Properties predicted by machine learning for real and hypothetical materials

[ML-HSE06 + spin-orbit coupling] Ga0.75Al0.25P/GaSb0.0625P0.9375 heterojunction on GaAs(001) (remark: this method failed a lab check): hole barrier from the first layer into the second = -0.29 eV
[ML-DFT-HSE06] ordered ZnSiAs1.5P0.5 (space group No. 5), Si-site Al (remark: further charges may be stable): transition level above valence band (0/-1) = 0.03 eV
[ML-DFT-r2SCAN] In (space group I4/mmm), dilute Sb solute: heat of solution from its element = 0.38 eV
[ML-r2SCAN+rVV10] Nb4GeTe4(201) slab (space group No. 55): work function = 4.99 eV
[ML-DFT-r2SCAN] SnNb3S6 (space group No. 182): predicted band gap = 0.00 eV
[ML-DFT-r2SCAN] Ba3PbTa2O9 (space group No. 164): bulk modulus = 124 GPa
[an ML model of a dielectric-dependent hybrid + spin-orbit coupling] BaTiO3/PbSnO3 heterojunction on Ca0.5Pb0.5TiO3(001) (remark: this method failed a lab check): hole barrier from the first layer into the second = -0.27 eV
[ML-r2SCAN+rVV10 with HSE06 band edges] TiAl(101) (P4/mmm) deposited on MgCN2(01-12) (R-3m), coincidence cell 2 (remark: this method failed a lab check): electron barrier = 1.92 eV
[ML-r2SCAN+rVV10 with HSE06 band edges] P6/mmm YCu5(11-21) on Fm-3m Mg2Ge(110) (remark: this method failed a lab check): electron barrier = 0.13 eV
[ML-r2SCAN with HSE06 band edges] ScIr contact on 6H-SiC(0001) (remark: this method failed a lab check): electron barrier = 1.13 eV
[ML-r2SCAN+rVV10] a-Ga2O3-Ta2O5-Lu2O3 (21 mol% Ta2O5 and 18 mol% Lu2O3, balance Ga2O3) (remark: a learned potential made the glass): density = 6.68 g/cm³
[ML-r2SCAN with hybrid band edges] amorphous Tb0.8Si0.2O1.6 on GaN (remark: a learned potential made the glass; this method failed a lab check; 4f levels left out): electron barrier = 1.95 eV
[ML-DFT-r2SCAN] NbRh3 (space group C222): resistivity at 300 K = 11.4 μΩ cm
[ML-r2SCAN+D3] a-Te58S25Sb12Si5 (remark: a learned potential made the glass): formation energy = -0.06 eV/atom
[ML-HSE06 + spin-orbit coupling] In0.9375Ga0.0625As0.75P0.25/Ga0.125In0.875As heterojunction on InAs(110) (remark: this method failed a lab check): electron barrier from the first layer into the second = -0.09 eV
[ML-r2SCAN with HSE06's shift] amorphous Ti93Au7 oxynitride with 13% N (remark: a learned potential made the glass; this method failed a lab check): predicted Tauc gap = 3.38 eV
[ML-HSE06 + spin-orbit coupling] AlSb0.9375P0.0625/AlSb0.9375As0.0625 heterojunction on GaSb(001) (remark: this method failed a lab check): hole barrier from the first layer into the second = -0.01 eV
[an ML model of the study of adsorption in HSE06+D4 (starting from r2SCAN's structures)] Sc4NbV5(101) slab (space group No. 87): adsorption energy of H by HSE06+D4 = -1.23 eV
[ML-r2SCAN+rVV10] CuS(0001) (P63/mmc)/GeO2(110) (P42/mnm) interface (remark: this method failed a lab check): work of separation = 0.80 J/m²
[ML-r2SCAN+rVV10] KHf2GeAs2 (space group P63/mmc): formation energy = -0.84 eV per atom
[ML-DFT-r2SCAN] Zr3Cu4Si2 on GaN(000-1): interface energy = -0.40 J/m²
[ML-DFT-r2SCAN] ordered Mg0.2Cd0.4Zn0.4S (space group No. 119): formation energy = -1.03 eV per atom
[ML-DFT-HSE06] Ba2ZrS4(111) slab (space group No. 55), from the bulk band edges: ionization potential = 4.70 eV
[ML-DFT-r2SCAN] amorphous SiO2/HfO2 with an oxide layer of 75% In and 25% Y (remark: a learned potential made the glass; this method failed a lab check; the HfO2 is largely crystalline): threshold shift = -0.210 V
[ML-DFT-r2SCAN] Sc2Co3Si5 (space group C2/c), (010) surface: work function = 4.20 eV
[ML-DFT-r2SCAN] Al (space group Fm-3m), dilute Ta solute: heat of solution from its element = -0.74 eV
[ML-r2SCAN+rVV10] K2Ce3CdTc3H6Br16 (space group P-6m2): mean electron effective mass = 28 electron masses
[ML-DD-RSH-CAM] CaSnF6 (space group No. 148), vacant F site (remark: further charges may be stable): transition level above valence band (0/-1) = 9.34 eV
[ML-r2SCAN+rVV10 with HSE06 band edges] ZrO2(111) (Fm-3m) grown on ThO2(111) (Fm-3m): valence offset (film less substrate) = 0.03 eV
[ML-DFT-r2SCAN] La2InGe (space group No. 38): resistivity at 300 K = 86 μΩ cm
[ML-r2SCAN+rVV10] a-S60Te22Bi18 (remark: a learned potential made the glass): formation energy = -0.04 eV/atom
[an ML model of a dielectric-dependent hybrid + spin-orbit coupling] β-AlGa0.75In0.25O3/β-AlGaO3 heterojunction on β-Ga2O3(001) (remark: this method failed a lab check): hole barrier from the first layer into the second = -0.03 eV